{"compound": "P(010) [Cmce] grown on MnO₂(100) [P4₂/mnm]", "method": "ML-r2SCAN+rVV10", "remark": "this method failed a lab check", "interfacial work of separation [J m-2]": 0.67}
{"compound": "Pm-3m HfIr3(110) on R-3 MgTiO3(0001)", "method": "ML-r2SCAN+rVV10", "remark": "this method failed a lab check", "interfacial work of separation [J m-2]": 1.87}
{"compound": "KAuO₂(011) [Pmmm] grown on LiO(0001) [P6₃/mmc]", "method": "ML-r2SCAN+rVV10", "remark": "this method failed a lab check", "interfacial work of separation [J m-2]": 0.64}
{"compound": "Cu₂ZnSiS₄(010) [Pmn2₁] grown on ScAlCO(01-12) [R-3m]", "method": "ML-r2SCAN+rVV10", "remark": "this method failed a lab check", "interfacial work of separation [J m-2]": 0.78}
{"compound": "CoGa(110) [Pm-3m] grown on AlInP₂(001) [P-4m2] [zincblende (100)]", "method": "ML-r2SCAN+rVV10", "remark": "this method failed a lab check", "interfacial work of separation [J m-2]": 1.52}
{"compound": "CuAl(10-1) [C2/m] grown on CdS(11-20) [P6₃mc]", "method": "ML-r2SCAN+rVV10", "remark": "this method failed a lab check", "interfacial work of separation [J m-2]": 1.13}
{"compound": "CdO(100) [Fm-3m] grown on TiSi₂(010) [Fddd]", "method": "ML-r2SCAN+rVV10", "remark": "this method failed a lab check", "interfacial work of separation [J m-2]": 2.10}
{"compound": "HgCdTe₂(100) [P-4m2] [zincblende (110)] grown on TaSi₂(0001) [P6₄22], fit 3", "method": "ML-r2SCAN+rVV10", "remark": "this method failed a lab check", "interfacial work of separation [J m-2]": 1.30}
{"compound": "P63mc PbI2(0001) [4H polytype] on R-3m GeSb2Te4(0001)", "method": "ML-r2SCAN+rVV10", "remark": "this method failed a lab check", "interfacial work of separation [J m-2]": 0.21}
{"compound": "Cmcm ScGe(010) on P6322 CaTa4O11(11-20)", "method": "ML-r2SCAN+rVV10", "remark": "this method failed a lab check", "interfacial work of separation [J m-2]": 1.70}
{"compound": "NiAs(10-10) [P6₃/mmc] grown on GaAs(100) [F-43m], fit 4", "method": "ML-r2SCAN+rVV10", "remark": "this method failed a lab check", "interfacial work of separation [J m-2]": 1.40}
{"compound": "GeTe(11-20) [R3m] grown on ScPt₃(100) [Pm-3m]", "method": "ML-r2SCAN+rVV10", "remark": "this method failed a lab check", "interfacial work of separation [J m-2]": 2.70}
{"compound": "ZrTe₂(0001) [P-3m1] grown on Fe(100) [Im-3m]", "method": "ML-r2SCAN+rVV10", "remark": "this method failed a lab check", "interfacial work of separation [J m-2]": 1.35}
{"compound": "R-3c LaCuO3(10-14) on Fm-3m CoSi2(110), fit 2", "method": "ML-r2SCAN+rVV10", "remark": "this method failed a lab check", "interfacial work of separation [J m-2]": 4.08}
{"compound": "Pt(111) [Fm-3m] grown on Ti₃Se₄(10-10) [P6₃/m]", "method": "ML-r2SCAN+rVV10", "remark": "this method failed a lab check", "interfacial work of separation [J m-2]": 2.59}
{"compound": "SrPd₅(10-10) [P6/mmm] grown on SrS(100) [Fm-3m]", "method": "ML-r2SCAN+rVV10", "remark": "this method failed a lab check", "interfacial work of separation [J m-2]": 1.43}
{"compound": "BaF₂(111) [Fm-3m] grown on RbLaO₂(10-14) [R-3m], fit 2", "method": "ML-r2SCAN+rVV10", "remark": "this method failed a lab check", "interfacial work of separation [J m-2]": 0.47}
{"compound": "ScAlO₃(001) [Pnma] grown on SrWO₄(001) [I4₁/a]", "method": "ML-r2SCAN+rVV10", "remark": "this method failed a lab check", "interfacial work of separation [J m-2]": 1.51}
{"compound": "SiO₂(001) [I-42d] grown on KCl(100) [Fm-3m], fit 2", "method": "ML-r2SCAN+rVV10", "remark": "this method failed a lab check", "interfacial work of separation [J m-2]": 0.84}
{"compound": "La₂Sn₂O₇(100) [Fd-3m] grown on Ag₂GeS₃(110) [Cmc2₁], fit 2", "method": "ML-r2SCAN+rVV10", "remark": "this method failed a lab check", "interfacial work of separation [J m-2]": 1.29}
{"compound": "TiRu(100) [Pm-3m] grown on K₂Te(111) [Fm-3m]", "method": "ML-r2SCAN+rVV10", "remark": "this method failed a lab check", "interfacial work of separation [J m-2]": 0.84}
{"compound": "Pnma CaSc2O4(001) on I4/mmm Sr4As2O(101), fit 2", "method": "ML-r2SCAN+rVV10", "remark": "this method failed a lab check", "interfacial work of separation [J m-2]": 1.00}
{"compound": "Hf₂S(0001) [P6₃/mmc] grown on BaGeF₆(11-20) [R-3m]", "method": "ML-r2SCAN+rVV10", "remark": "this method failed a lab check", "interfacial work of separation [J m-2]": 1.95}
{"compound": "Pd₅B₂(201) [C2/c] grown on YSi₂(001) [I4₁/amd]", "method": "ML-r2SCAN+rVV10", "remark": "this method failed a lab check", "interfacial work of separation [J m-2]": 3.22}